Estimates, from a fitted model

# ML-estimated band gap energy [eV]; ML-estimated enthalpy of formation [eV atom⁻¹]; ML-estimated highest optical phonon frequency [meV]; ML-estimated thermal conductivity [W/(m K)]
ZnFe$_2$Mo$_3$O$_{12}$, 1.91, -1.9, 113, 2.26
Na5AlS4, 3.58, -1.4, 54.9, 1.81
InAgHg$_3$S$_5$, 1.55, -0.35, 42.8, 0.55
MnCd0.8Ba0.2Te2, 1.62, -0.62, 23.6, 0.98
Ga5Zn4KTe12, 1.64, -0.55, 29.8, 1.57
Si$_{0.9}$Ge$_{0.1}$C [F$\bar{4}$3m, no. 216], 2.60, -0.33, 109, 112
FeBiW$_2$O$_9$, 2.27, -1.9, 114, 1.80
Ca$_{0.79}$Fe$_{0.21}$SiN$_2$, 2.88, -1.4, 127, 6.2
Cu$_6$NO$_5$Cl, 1.91, -0.60, 118, 2.04
Si$_{0.9}$Sn$_{0.1}$Te$_2$, 1.18, -0.17, 52.3, 1.54
BaSrTeN, 0.95, -1.2, 59.2, 1.26
Tm$_3$Mo(ClO$_2$)$_3$, 3.07, -3.0, 103, 1.81
Cd0.99Be0.01In2S4, 2.35, -0.79, 43.8, 2.90
Sr$_2$Si$_{0.6}$Ge$_{0.4}$Te$_2$S$_2$, 1.69, -1.5, 62.5, 0.73
Sr$_2$OCl$_2$, 5.44, -3.0, 43.8, 2.17
PbAg$_2$GeS$_4$, 1.81, -0.37, 49.2, 0.352
PtSe1.96S0.04, 0.94, -0.37, 31.1, 4.77
OH$_6$BF$_4$Cl$_3$, 7.97, -1.5, 375, 0.87
VPbO$_4$, 2.47, -1.9, 112, 2.39
Li$_{0.95}$Zn$_{0.1}$Ge$_{1.9}$Ga$_{0.05}$N$_3$, 3.75, -0.51, 107, 16.7
CuAl$_{0.3}$Ga$_{0.7}$Te$_2$, 1.46, -0.39, 38.0, 3.85
CaCu$_2$WO$_6$, 2.21, -2.0, 110, 2.32
BaCo$_3$Cl$_8$, 3.75, -1.5, 40.2, 1.13
SrGdAl$_3$O$_7$, 5.95, -3.5, 111, 2.81